Properties predicted by machine learning for known or invented materials (not calculations)

Ca2AsI [I-42d]; ML-HSE06 with spin-orbit coupling where it matters, averaged at 300 K, over all directions; direction-averaged hole mass from HSE06: 3.4 m0
RbMn4(PO4)3 [Pnnm]; ML-r2SCAN+U and HSE06; ε_∞: 2.73
Mg2GeMo8Pd(10-12) surface [No. 191]; ML-r2SCAN; vacuum work function: 4.07 eV
LaScO3/LaSc0.25In0.75O3 on SrTiO3(001); an ML model of a dielectric-dependent hybrid with spin–orbit coupling (remark: this method failed a lab check); valence band offset (LaScO3 relative to LaSc0.25In0.75O3): -0.13 eV
amorphous 32.5Al2O3–38.4SrO–29.1SiO2 (mol%); ML-r2SCAN with HSE06's shift (remark: a learned potential made the glass; this method failed a lab check); predicted Tauc gap: 5.71 eV
interface of In0.125Al0.3125Ga0.5625N with AlGaN (Al fraction 0.1875) on GaN(0001); ML-HSE06 with spin–orbit coupling (remark: this method failed a lab check); conduction band offset (Al0.1875Ga0.8125N relative to In0.125Al0.3125Ga0.5625N): 0.23 eV
C12H10BiI3O2 [No. 2]; ML-r2SCAN+rVV10; conduction-band effective mass: 3.1 m0
β-In0.25Ga1.75O3/β-AlIn0.25Ga0.75O3 on β-Ga2O3(010); an ML model of a dielectric-dependent hybrid with spin–orbit coupling (remark: this method failed a lab check); conduction band offset (β-AlIn0.25Ga0.75O3 relative to β-In0.25Ga1.75O3): 0.86 eV
amorphous 90.1ZrO2–9.9Lu2O3 (mol%); ML-r2SCAN+rVV10 (remark: a learned potential made the glass); Young's modulus (Y): 136 GPa
ruthenium containing dissolved palladium at 450 kelvin; ML-r2SCAN; grain boundary segregation free energy: -0.39 eV
amorphous 62.9HfO2–34GeO2–3.1Y2O3 (mol%); ML-r2SCAN (remark: a learned potential made the glass); low-frequency dielectric constant: 14.7
bilayer CdCl2; ML-r2SCAN+rVV10 (remark: this method failed a lab check); energy per unit area required to separate the layers: 0.181 J m-2
gold containing dissolved tin at 600 kelvin; ML-r2SCAN; grain boundary segregation free energy: -0.33 eV
Fe63Mo12Si25 amorphous alloy; ML-r2SCAN (remark: a learned potential made the glass); mass per unit volume: 7.23 g/cm^3
rhombohedral TlSbTe2(11-20) on top of cubic HfN(100); ML-r2SCAN+rVV10 (remark: this method failed a lab check); work per unit area to separate the interface into two free surfaces: 1.36 J m-2
tetragonal CrO2(100)/rhombohedral Bi2Te3(0001) interface; ML-r2SCAN+rVV10 with HSE06 band edges (remark: this method failed a lab check); Φ_Bn: 0.31 eV